Machine-learning estimates, not calculations

We ran surrogate HSE on Sn on Hf's site next to interstitial Be in monoclinic HfO2 in P21/c (remark: shallow levels aren't counted) and found that its (2+/0) charge transition level above the VBM is 3.81 eV.

When K on Zr's site next to interstitial Fe in monoclinic ZrO2 in P21/c is calculated with ML-HSE (remark: shallow levels aren't counted), the (0/1−) charge transition level above the VBM is 2.4 eV.

When vacancy-assisted diffusion of substitutional P on Zn sites in zinc oxide in #186 (wurtzite, charge state -1) is calculated with ML-HSE, the migration barrier is 2.49 eV.

We ran ML-estimated HSE on the N–Cu complex (N_{i}–Cu_{i}) in hexagonal gallium nitride (remark: shallow levels aren't counted) and found that its (1+/0) charge transition level above the VBM is 1.8 eV.

We ran ML-r²SCAN on migration of the Mn interstitial in titanium dioxide in #136 (rutile, charge state 0) and found that its migration barrier is 0.62 eV.

When the Mn–B complex (Mn_{i}–B_{C}) in 3C-silicon carbide in #216 is calculated with ML-HSE, the complex binding energy (p-type limit, E_F = E_v, > 0 is attractive) is 1.87 eV.

We ran ML-estimated HSE on the O–Be complex (O_{i}–Be_{Si}) in alpha-quartz silica in #154 and found that its complex binding energy ((Be_{Si}–O_{i})′′′′ formed from Be_{Si}′′ + O_{i}′′, > 0 is attractive) is -2.61 eV.

We ran ML-HSE on the Y–Mn complex (Y_{In}–Mn_{Zn}) in IGZO in #10 (ordered arrangement of the alloy atoms) and found that its complex binding energy ((Mn_{Zn}–Y_{In})^• formed from Mn_{Zn}^• + Y_{In}^×, > 0 is attractive) is 0.13 eV.

We ran surrogate HSE on the C–Sb complex (C_{i}–Sb_{Al}) in corundum (alumina) and found that its complex binding energy ((Sb_{Al}–C_{i})^•••• formed from Sb_{Al}^•• + C_{i}^••, > 0 is attractive) is -1.44 eV.

When the vacancy–Mg complex (Vac_{Hf}–Mg_{Zr}) in HZO in #7 (ordered arrangement of the alloy atoms) is calculated with ML-predicted HSE, the complex binding energy (E_F = E_v + E_g/2, > 0 is attractive) is -0.91 eV.

We ran surrogate HSE on migration of the Si interstitial in lithium tantalate in #161 (rhombohedral, charge state +2) and found that its migration barrier is 1.59 eV.

When the Se–Mo complex (Se_{P}–Mo_{In}) in zincblende indium phosphide is calculated with ML-HSE, the complex binding energy (p-type limit, E_F = E_v, > 0 is attractive) is -0.87 eV.

When a vacancy of N next to a vacancy of Si in β-Si3N4 in P63/m is calculated with surrogate HSE, the complex binding energy ((Vac_{N}–Vac_{Si})′′′′′ formed from Vac_{N}′ + Vac_{Si}′′′′, > 0 is attractive) is -0.39 eV.

We ran ML-predicted HSE on the Sb–Bi complex (Sb_{Si}–Bi_{Si}) in zincblende SiGe (ordered arrangement of the alloy atoms) (remark: shallow levels aren't counted) and found that its (2+/0) charge transition level above the VBM is 0.76 eV.

When Be on Si's site next to Ga on O's site in Si2N2O in Cmc21 is calculated with ML-estimated HSE, the complex binding energy ((Be_{Si}–Ga_{O})′′ formed from Be_{Si}′′ + Ga_{O}^×, > 0 is attractive) is 0.53 eV.

We ran ML-r²SCAN on Ga migration by the vacancy mechanism in TiN in Fm-3m (rock-salt, on N's site, paired with a vacancy of N) and found that its migration barrier is 3.69 eV.